Calculated results with some random noise added

monoclinic HfO2, single Ta atom replacing Hf next to one N atom in an interstitial position by approximate HSE06 (remark: Ta_Hf–N_i(-2) can rearrange into a lower defect; Ta_Hf–N_i can rearrange into a lower defect; N_i(-3) can rearrange into a lower defect; the host may rearrange around N_i(-3); N_i can rearrange into a lower defect) => complex binding energy for total charge -2 1.41 eV
wurtzite AlN, Be on Al's site next to a vacancy of Al by approximate HSE06 (remark: Be_Al–v_Al can rearrange into a lower defect; v_Al can rearrange into a lower defect) => binding energy of the complex formed via Be_Al(-1) + v_Al(-1) → Be_Al–v_Al(-2) -0.2 eV
beta-Si3N4 [P63/m], nearest-neighbor pair of Ge replacing a Si atom and Al substituting for Si by approximate HSE06 (remark: Al_Si–Ge_Si(-3) has rearranged away from the named sites; some electrons of Al_Si–Ge_Si(-3) may be the host's own) => binding energy when E_F lies at the conduction band's bottom -0.64 eV
rutile GeO2, Sb replacing a Ge atom paired with a Sb atom occupying a Ge site by approximate HSE06 => binding energy (attraction positive) for Sb_Ge(+1) + Sb_Ge(+1) → Sb_Ge–Sb_Ge(+2) -0.57 eV
C-type Y2O3, single O vacancy immediately neighbouring one H atom in an interstitial position by approximate HSE06 (remark: the atom fills the vacancy) => equilibrium binding energy at mid-gap 1.52 eV
zinc-blende InP [F-43m], nearest-neighbor pair of a V_P vacancy and Si on the In site by approximate HSE06 => energy gain upon Si_In(+1) + v_P(+1) → Si_In–v_P(+2) -0.79 eV
α-Al2O3, Y substituting for Al paired with a single Mg atom replacing Al at nearest-neighbour distance by approximate HSE06 => pair binding energy (Mg_Al(-1) + Y_Al(0) → Mg_Al–Y_Al(-1)) 0.17 eV
silicon, tin substituting for silicon next to tellurium on the silicon site by approximate HSE06 => stabilization energy of the pair in Sn_Si(0) + Te_Si(+2) → Sn_Si–Te_Si(+2) -0.18 eV
zinc-blende GaP, Mg_Ga-Zn_Ga complex by approximate HSE06 => binding energy for Mg_Ga(-1) + Zn_Ga(-1) + h⁺ → Mg_Ga–Zn_Ga(-1) 0 eV
bixbyite In2O3, Ga on In's site next to a vacancy of O by approximate HSE06 => binding energy for all-neutral constituents 0.34 eV
zinc-blende GaAs, Cu on Ga's site next to interstitial Li by approximate HSE06 => binding energy with pair and constituents neutral 2.03 eV
diamond-cubic Ge [Fd-3m], P_Ge-H_i pair by approximate HSE06 => binding energy for E_F pinned at the conduction band's bottom 1.24 eV
beta-Ga2O3 [C2/m], In on Ga's site next to a vacancy of Ga by approximate HSE06 (remark: In_Ga–v_Ga can rearrange into a lower defect; v_Ga can rearrange into a lower defect) => energy released by the reaction In_Ga(0) + v_Ga(-1) → In_Ga–v_Ga(-1) 0.45 eV
wurtzite GaN [P63mc], F on N's site next to Fe on Ga's site by approximate HSE06 => pair binding energy (F_N(+2) + Fe_Ga(0) → F_N–Fe_Ga(+2)) 0.57 eV
bulk hexagonal BN, Si on the B sublattice as a nearest neighbour of substitutional Al on the B site by approximate HSE06 => binding energy of the pair in charge state +1 0.46 eV
molybdenite (MoS2) [P63/mmc], P on S's site next to a vacancy of S by approximate HSE06 => binding energy, neutral complex from neutral partners -0.01 eV
hexagonal La2O3 [P-3m1], N_O substitution next to a Sr_La substitution by approximate HSE06 (remark: N_O(+4) may not be converged) => stabilization energy of the pair in N_O(+4) + Sr_La(-1) → N_O–Sr_La(+3) 0.85 eV
MgO [Fm-3m], substitutional aluminum on the magnesium sublattice next to the oxygen vacancy by approximate HSE06 => binding energy (positive if they attract) (Al_Mg(+1) + v_O(0) → Al_Mg–v_O(+1)) -0.12 eV
α-quartz SiO2 [P3221], Sn in place of one Si atom next to Sn replacing a Si atom by approximate HSE06 => pair binding energy for a Fermi level at the conduction band's bottom -1.22 eV
2H-WSe2, nearest-neighbor pair of a H interstitial and a missing Se atom by approximate HSE06 => charge-neutral pair binding energy 1.64 eV
4H-SiC [P63mc], Ge on Si's site next to a vacancy of C by approximate HSE06 => reaction energy gain for Ge_Si(0) + v_C(+2) → Ge_Si–v_C(+2) -0.17 eV
HfSiO4 [I41/amd], Y on Hf's site next to Y on Hf's site by approximate HSE06 => neutral complex dissociation energy 0.25 eV
monoclinic ZrO2, complex of Mg on the Zr site and Nb on the Zr site by approximate HSE06 => binding energy, neutral complex from neutral partners 1.82 eV
antiferrodistortive SrTiO3, nearest-neighbor pair of magnesium in place of one titanium atom and lanthanum replacing a strontium atom by approximate HSE06 (remark: sensitive to the host's soft mode; the perfect host can distort, which the reference lacks; the host may rearrange around Mg_Ti(0)) => binding energy (positive if they attract) (between neutral defects) 1.91 eV
zircon-type ZrSiO4, P occupying one Si site directly beside the V_Si defect by approximate HSE06 (remark: P_Si–v_Si(+1) can rearrange into a lower defect; the host may rearrange around P_Si–v_Si(+1); P_Si–v_Si can rearrange into a lower defect; v_Si(0) can rearrange into a lower defect; the host may rearrange around v_Si(0); v_Si can rearrange into a lower defect) => binding energy (positive if they attract) (P_Si(+1) + v_Si(0) → P_Si–v_Si(+1)) -0.32 eV
zinc-blende ZnS, V_Zn vacancy beside the Zn vacancy by approximate HSE06 (remark: v_Zn–v_Zn(-4) is lower with its parts further apart; v_Zn–v_Zn(-4) may not be converged; v_Zn–v_Zn can rearrange into a lower defect) => fixed-charge binding energy (q = -4) -1.88 eV